Estimates for ideal, clean interfaces

Task: estimate the ML-estimated r2SCAN+rVV10 result for Ag3PO4(110) [P-43n] with a PdAs2(110) [Pa-3] overlayer (remark: this method failed a lab check: work of separation).
Answer: work of separation 1.27 J/m²

Q: What does ML-estimated r2SCAN+rVV10 give for YH2(111) [Fm-3m] with an Yb(111) [Fm-3m] overlayer?
A: The work of separation is 1.52 J/m².

Q: What does ML-estimated r2SCAN+rVV10 give for CuAu(110) [P4/mmm] with a TaS2(0001) [P63/mmc] overlayer?
A: The work of separation is 1.22 J/m².

Task: estimate the ML-estimated r2SCAN+rVV10 result for Cu2ZnSiS4(010) [Pmn21] with a TiTc(100) [Pm-3m] overlayer (remark: this method failed a lab check: work of separation).
Answer: work of separation 2.05 J/m²